This document contains no calculations or measurements, only machine-learned estimates of what each named method would give. Some random noise has been added.

We report the surrogate HSE06 hybrid DFT binding energy (positive if they attract) (between neutral defects) for Cr on Si's site next to interstitial Ni in zinc-blende SiGe (F-43m, an ordered alloy) as 1.5 eV.
Q: What is the surrogate HSE06 hybrid DFT pairing energy (neutral pair from neutral constituents, isolated defects minus complex) for Si replacing O complexed with a Fe interstitial in tetragonal GeO$_2$? A: 2.3 eV.
In this work, the association energy (neutral pair from neutral constituents, positive = bound) for N on Ge's site next to P on Ge's site in diamond-cubic Ge (Fd-3m) at the surrogate HSE06 hybrid DFT level is 1.36 eV.
In surrogate HSE06 hybrid DFT, the interstitial trapping energy associated with the Hf_i defect trapped by a dopant-vacancy complex of composition ZnV in diamond cubic Si (remark: all defects neutral) is about 3.40 eV.
For reference, the surrogate HSE06 hybrid DFT association energy (> 0 is attractive) for neutral defects for a Sr dopant on a Ge site complexed with a Si monovacancy in zinc-blende Si0.5Ge0.5 (ordered arrangement of the alloy atoms) is 3.4 eV.
Q: What is the surrogate HSE06 hybrid DFT binding energy (> 0 is attractive) for neutral defects for a vacancy of Ti next to Mn on Ti's site in anatase TiO2 (I41/amd)? A: 1.77 eV.
